# Values estimated by a neural network (not calculations)

Within ML-r²SCAN+U+rVV10, Br1 Co1 I2 [C2/c] is found to have a specific isochoric heat capacity cv at T = 298 K of 0.245 J/(g K).